Rb2Y2B2TeO10 in No. 14; ML-r2SCAN meta-GGA; Fröhlich α (holes): 11.9
Ba2CoO4Cl in Pbcm; ML-r2SCAN meta-GGA; Fröhlich α (holes): 9.5
TaO(VO4) in No. 19; ML-r2SCAN meta-GGA; Fröhlich α (holes): 4.7
GeS2 in No. 166; ML-r2SCAN+rVV10 and r2SCAN; Fröhlich α (holes): 1.42
K4TiTe4 in No. 121; ML-r2SCAN+rVV10 and r2SCAN; Fröhlich α (holes): 2.98
Ba2Sc2(B2O5)(BO3)2 in No. 15; ML-r2SCAN meta-GGA; Fröhlich α (holes): 7.4
NdNbO4 in No. 36; ML-r2SCAN meta-GGA; Fröhlich α (holes): 5.8
MgPdRuWO6 in No. 2; ML-r2SCAN meta-GGA; Fröhlich α (holes): 1.71
Li3AuZnGaAs3 in No. 20; ML-r2SCAN meta-GGA; Fröhlich α (holes): 0.36
BeSnAs2 in No. 122; ML-r2SCAN meta-GGA; Fröhlich α (holes): 0.145
Li3TaTe3S in No. 160; ML-r2SCAN+rVV10 and r2SCAN; Fröhlich α (holes): 0.70
Ba3CaSe4 in No. 65; ML-r2SCAN+rVV10 and r2SCAN; Fröhlich α (holes): 2.54
NaTmS2 in No. 166; ML-r2SCAN+rVV10 and r2SCAN; Fröhlich α (holes): 2.23
K3Ba2TaSb2N2 in No. 15; ML-r2SCAN meta-GGA; Fröhlich α (holes): 2.54
Er4Ti3Se3S9 in No. 42; ML-r2SCAN+rVV10 and r2SCAN; Fröhlich α (holes): 1.25
ErGaO3 in No. 15; ML-r2SCAN meta-GGA; Fröhlich α (holes): 5.1
RbY(SeO4)2 in No. 2; ML-r2SCAN meta-GGA; Fröhlich α (holes): 11.4
Hf2ZrH6O9 in No. 15; ML-r2SCAN meta-GGA; Fröhlich α (holes): 5.7
Mg3MnTe4 in I212121; ML-r2SCAN+rVV10 and r2SCAN; Fröhlich α (holes): 1.21
C10H18O3 in No. 2; ML-r2SCAN meta-GGA; Fröhlich α (holes): 7.6
CaSnTe2S6 in No. 1; ML-r2SCAN meta-GGA; Fröhlich α (holes): 1.59
Al2SbAs in I-42d; ML-r2SCAN+rVV10 and r2SCAN; Fröhlich α (holes): 0.198
Li8LaRh7O16 in No. 2; ML-r2SCAN meta-GGA; Fröhlich α (holes): 3.7
Bi2Se2Te in Pnma; ML-r2SCAN+rVV10 and r2SCAN; Fröhlich α (holes): 0.87